Approximate values: calculated results with some random noise added.

For a system consisting of a (10$\bar{1}$1) GB in Ru modeled in a 2-fold cell with its spacious site left vacant, the approximate LDA (Quantum ESPRESSO, on a learned potential's structure) mean segregation energy ΔE$_{seg}$ per point defect is 0.42 eV.
According to approximate r2SCAN (Ansatz, on a learned potential's structure, mesh ang: 32), the mean segregation energy ΔE$_{seg}$ per point defect for the Ru(10$\bar{1}$2) GB with O_i at site 3 equals -0.59 eV.
The approximate r2SCAN (Ansatz, on a learned potential's structure, grain ang: 18, mesh ang: 48, relaxed ang: 10) result for the mean segregation energy ΔE$_{seg}$ per point defect of a Σ3(112) boundary in tungsten containing an interstitial oxygen impurity at site 1 is about -1.07 eV.
With approximate HSE06 (VASP, on a learned potential's structure, coarse mesh), the mean segregation energy ΔE$_{seg}$ per point defect for the S-doped Cu Σ5(210) GB (tight-site substitution, 2× cell) is -0.7 eV.
If you need the mean segregation energy ΔE$_{seg}$ per point defect for the Mo Σ13(510) GB with interstitial C at site 1, approximate r2SCAN (Ansatz, on a learned potential's structure, mesh ang: 32) gives -2.49 eV.
The approximate LDA (VASP, on a learned potential's structure, mesh ang: 32) functional places the mean segregation energy ΔE$_{seg}$ per point defect for a Σ11(332) grain boundary in Cu with substitutional S at the loose site at -0.61 eV.
Applied to the Co Σ11(113) grain boundary with H at interstitial site 1, approximate DFT (r2SCAN) gives the mean segregation energy ΔE$_{seg}$ per point defect as about -0.04 eV.
In approximate r2SCAN (Ansatz, relaxing), the mean segregation energy ΔE$_{seg}$ per point defect associated with a (10-15) grain boundary in Ru with C in hole 2 and S for its roomy atom and S for its tight atom is -2.12 eV.
Based on approximate HSE06 (VASP, on a learned potential's structure, coarse mesh), the mean segregation energy ΔE$_{seg}$ per point defect for a Σ5(310) Cu grain boundary with O at interstitial sites 1, 2 and 3 is estimated at -1.70 eV.
Approximate r2SCAN (VASP, on a learned potential's structure, cutoff ev: 450, mesh ang: 32, semicore: True) mean segregation energy ΔE$_{seg}$ per point defect for the O-doped Ru (10$\bar{1}$3) GB (interstitial positions 1 and 2 plus the small-volume substitutional position): -1.2 eV.
Approximate DFT (r2SCAN) predicts the mean segregation energy ΔE$_{seg}$ per point defect for a Σ27(115) grain boundary in Ir with P in hole 1 and H in hole 3 to be -1.8 eV.
